These calculated values have been blurred a little, so none is exact

Crystal	System	Functional	Binding energy (positive if they attract) (As_Si(+1) + P_Si(+1) + 2 e⁻ → As_Si–P_Si(0)) [eV]
4H-carborundum	arsenic-phosphorus pair (As_Si–P_Si)	approximate HSE06	0.33